| Crystal | Symmetry | Method | Remark | Result |
|---|---|---|---|---|
| scheelite-type SrZnF$_4$(001)/orthorhombic Sb$_2$Se$_3$(100) | - | ML-r2SCAN+rVV10 with HSE06 band edges | - | band offset VBM(SrZnF$_4$) − VBM(Sb$_2$Se$_3$) -4.4 eV |
| trigonal Ag2 Cs1 Sc4 Te4 | P$\bar{3}$m1, trigonal | ML-optB86b-vdW | - | estimated energy band gap 0.0 eV |
| orthorhombic Cl7 In3 Pb2(100) surface | Cmc2$_1$, orthorhombic | ML-r²SCAN | - | E$_{vac}$ − E$_{VBM}$ 6.0 eV |
| GaN–a-Ta$_{0.6}$La$_{0.4}$O$_{2.1}$ interface | - | ML-r2SCAN with hybrid band edges | a learned potential made the glass; this method failed a lab check | conduction band offset (Ta$_{0.6}$La$_{0.4}$O$_{2.1}$ relative to GaN) 1.7 eV |